{"formula": "MgAl₂O₄ (100) on a ZnIn₂Te₄ (100) substrate", "xc": "ML-r2SCAN+rVV10 with HSE06 band edges", "valence offset (film less substrate) [eV]": -3.78}
{"formula": "AlN (0001)B on a GaAs (100) substrate", "xc": "ML-r2SCAN+rVV10 with HSE06 band edges", "valence offset (film less substrate) [eV]": -2.69}
{"formula": "cubic BN (110) on a BaCO₃ (001) substrate", "xc": "ML-r2SCAN+rVV10 with HSE06 band edges", "valence offset (film less substrate) [eV]": 0.17}
{"formula": "Cs₂TeBr₆ (100) on a LaYO₃ (100) substrate", "xc": "ML-r2SCAN+rVV10 with HSE06 band edges", "valence offset (film less substrate) [eV]": 0.03}